Surrogate-model predictions

surrogate HSE run on HfO2 [Pca21], Ca on Hf's site next to interstitial Mn (remark: shallow levels aren't counted) finished: transition level above valence band (-1/-2) = 4.11 eV
ML-predicted HSE run on 3C-silicon carbide [F-43m, cubic], Se_Si-P_Si complex finished: binding energy (positive if they attract) (P_Si(+1) + Se_Si(+1) + 2 e⁻ → P_Si–Se_Si(0)) = 0.08 eV